These calculated values have been blurred a little, so none is exact.

In the approximate r²SCAN description of diffusion of cobalt-site niobium via cobalt vacancies in hcp cobalt, the activation energy of diffusion is about 2.1 eV.
The approximate HSE06 functional places the binding energy (positive if they attract) (between neutral defects) for zinc replacing tin complexed with antimony replacing tin in rutile tin dioxide at 2.8 eV.
[approximate HSE06] The binding energy (positive if they attract) (between neutral defects) for Fe on Ga's site next to Ge on Ga's site in wurtzite GaN (P63mc) is about 0.7 eV.
The entry for the In2Se3-tet/germanium selenide vdW heterojunction (remark: this method failed a lab check: barrier for holes) records the approximate r2SCAN+rVV10 with HSE06 band edges hole barrier from the lower sheet into the upper as about 0.34 eV.
Within approximate r²SCAN, the transition level above valence band (+1/0) for the bismuth–vacancy pair in silicon-I comes to about 0.03 eV.
Within approximate HSE06, the binding energy (positive if they attract) (Fermi level at the valence band's top) for B on Ge's site next to interstitial H in zinc-blende SiGe (F-43m, an ordered alloy) comes to 0.9 eV.
Q: What is the approximate r2SCAN+rVV10 with HSE06 band edges electron barrier from the lower sheet into the upper for the tin monosulfide/ZnPS3 vdW heterojunction? A: about 0.16 eV.
If you need the binding energy (positive if they attract) (between neutral defects) for magnesium replacing hafnium complexed with calcium replacing hafnium in m-hafnia (remark: the host may rearrange around Ca_Hf–Mg_Hf(0); the host may rearrange around Ca_Hf(0)), approximate HSE06 gives about 1.65 eV.
Q: What is the approximate r2SCAN+rVV10 work of separation for P6/mmm Li3N(10-10) on P31c Si3N4(10-10)? A: 4.14 J/m².
When O as an interstitial at the interface of Si0.5Ge0.5 on Si(001) (1.69×10¹⁴ per cm²) (remark: the alloy is an ordered stand-in) is treated with approximate r²SCAN, the shift of the band offsets (Si0.5Ge0.5 less Si) is about 0.1 eV.
Note that the approximate r²SCAN lowest energy found relative to the nearest pair (charge 0, 4.82 Å apart) for yttrium replacing zirconium complexed with fluorine replacing oxygen in ordered Hf0.5Zr0.5O2 (No. 7, an ordered alloy) is 0.43 eV.
Our approximate r²SCAN estimate of the activation energy of diffusion for diffusion of copper-site germanium via copper vacancies in fcc copper is about 1.57 eV.
The predicted binding energy (positive if they attract) (Fermi level at the conduction band's bottom) for hydrogen at an interstitial site complexed with hydrogen at an interstitial site in hexagonal lanthana, using approximate HSE06, is 0.0 eV.
If you need the segregation energy (from the interior of GaAs) for Ge in place of Ga or In at the interface of In0.25Ga0.75As on GaAs(001) (1.56×10¹⁴ per cm²), approximate r²SCAN gives about 0.02 eV.
For a strontium vacancy complexed with magnesium replacing titanium in tetragonal STO (remark: sensitive to the host's soft mode; the perfect host can distort, which the reference lacks), the metastable transition level below conduction band (-2/-3) expected from approximate HSE06 is 2.48 eV.
For the platinum diselenide/bismuth telluroiodide vdW heterojunction (remark: this method failed a lab check: barrier for holes), we find the approximate r2SCAN+rVV10 with HSE06 band edges hole barrier from the lower sheet into the upper to be -0.8 eV.
